{"compound": "a-Te0.72Se0.28", "method": "ML-r²SCAN+rVV10", "remark": "a learned potential made the glass", "formation energy [eV/atom]": 0.11}
{"compound": "LaCd2ZnP3", "space_group": "P63/mmc", "system": "(10-10) slab", "method": "an ML model of the study of adsorption in HSE06+D4 (starting from r²SCAN's structures)", "adsorption energy of CO by HSE06+D4 [eV]": -0.43}
{"compound": "YNbN2", "space_group": "R3m", "system": "temperature: 300", "method": "ML-r²SCAN+rVV10", "mean lattice thermal conductivity with one isotope of each element at 300 K by the Boltzmann equation in r2SCAN [W/(m K)]": 71}
{"compound": "Ti3TaN4", "space_group": "R-3m", "system": "(0001) slab", "method": "ML-RPBE", "adsorption energy of C by RPBE [eV]": 2.31}
{"compound": "Y3AlO6", "space_group": "Cmc21", "system": "N atom occupying an O lattice site", "method": "ML-r²SCAN with HSE06 band edges", "remark": "further charges may be stable", "transition level above valence band (0/-1) [eV]": 2.21}
{"compound": "Rb3ZrTe3I6BrCl6", "space_group": "P21", "method": "ML-HSE06", "estimated band gap [eV]": 2.07}
{"compound": "Sr2Rh2Sb", "space_group": "C2/c", "system": "(11-1) slab", "method": "ML-r2SCAN", "work function [eV]": 2.85}
{"compound": "ScTiCo2Sb2", "space_group": "Pmn21", "method": "ML-r2SCAN", "estimated band gap [eV]": 0.00}
{"compound": "La2SiBr2", "space_group": "R3", "method": "ML-r²SCAN+rVV10", "remark": "without LO-TO splitting", "top optical phonon [cm-1]": 265}
{"compound": "amorphous Zn36Sn30Ga18As16 oxide", "method": "ML-r²SCAN+rVV10", "remark": "a learned potential made the glass", "formation energy [eV/atom]": -1.74}
{"compound": "Al(100)/MnS(100) Schottky contact", "method": "ML-r²SCAN+rVV10 with HSE06 band edges", "remark": "this method failed a lab check", "electron barrier [eV]": 1.49}
{"compound": "Hf2GaGe", "space_group": "Amm2", "system": "(110) slab", "method": "ML-r2SCAN", "work function [eV]": 4.42}